interface of β-In0.5Al0.5GaO3 with β-Ga1.75Al0.25O3 grown on β-Al1.5In0.5O3(010) by an ML model of a dielectric-dependent hybrid+SOC (remark: this method failed a lab check) => electron barrier from β-Al0.5In0.5GaO3 into β-Al0.25Ga1.75O3 0.36 eV
β-Al0.75In0.5Ga0.75O3/β-In0.25Ga1.75O3 on β-Ga2O3(010) by an ML model of a dielectric-dependent hybrid+SOC (remark: this method failed a lab check) => electron barrier from β-Al0.75In0.5Ga0.75O3 into β-In0.25Ga1.75O3 -0.19 eV
β-AlGaO3/β-Ga2O3 on β-Al1.25Ga0.75O3(001) by an ML model of a dielectric-dependent hybrid+SOC (remark: this method failed a lab check) => electron barrier from β-AlGaO3 into β-Ga2O3 -1.03 eV
KTaO3/BiSc0.5Lu0.5O3 on K0.5Na0.5Ta0.25Nb0.75O3(001) by an ML model of a dielectric-dependent hybrid+SOC (remark: this method failed a lab check) => electron barrier from KTaO3 into BiSc0.5Lu0.5O3 0.88 eV
interface of CaSnO3 with PbZrO3 grown on La0.5Y0.5ScO3(001) by an ML model of a dielectric-dependent hybrid+SOC (remark: this method failed a lab check) => electron barrier from CaSnO3 into PbZrO3 0.09 eV
KTa0.75Nb0.25O3/SrTiO3 on BaTiO3(001) by an ML model of a dielectric-dependent hybrid+SOC (remark: this method failed a lab check) => electron barrier from KTa0.75Nb0.25O3 into SrTiO3 0.25 eV
interface of β-In0.25Al0.75GaO3 with β-Ga1.5Al0.5O3 grown on β-Al1.5In0.5O3(001) by an ML model of a dielectric-dependent hybrid+SOC (remark: this method failed a lab check) => electron barrier from β-Al0.75In0.25GaO3 into β-Al0.5Ga1.5O3 -0.05 eV
SrTiO3/BiAl0.75Ga0.25O3 on NaTaO3(001) by an ML model of a dielectric-dependent hybrid+SOC (remark: this method failed a lab check) => electron barrier from SrTiO3 into BiAl0.75Ga0.25O3 -0.01 eV
interface of β-AlGa0.5In0.5O3 with β-Al1.25In0.25Ga0.5O3 grown on β-Ga2O3(001) by an ML model of a dielectric-dependent hybrid+SOC (remark: this method failed a lab check) => electron barrier from β-AlIn0.5Ga0.5O3 into β-Al1.25In0.25Ga0.5O3 0.53 eV
interface of Y0.5La0.5ScO3 with Pb0.5Sr0.5TiO3 grown on SrHfO3(001) by an ML model of a dielectric-dependent hybrid+SOC (remark: this method failed a lab check) => electron barrier from La0.5Y0.5ScO3 into Sr0.5Pb0.5TiO3 -2.65 eV
β-In0.5Ga1.5O3/β-Ga2O3 on β-Ga2O3(001) by an ML model of a dielectric-dependent hybrid+SOC (remark: this method failed a lab check) => electron barrier from β-In0.5Ga1.5O3 into β-Ga2O3 0.34 eV
interface of KTaO3 with Sr0.5Ba0.5TiO3 grown on LaGaO3(001) by an ML model of a dielectric-dependent hybrid+SOC (remark: this method failed a lab check) => electron barrier from KTaO3 into Ba0.5Sr0.5TiO3 -0.04 eV